These calculated values have been blurred a little, so none is exact

approximate HSE06 predicts that Al in place of one Hf atom next to a V_O vacancy in polar orthorhombic HfO2 has a binding energy of the pair in charge state 0 of 0.9 eV.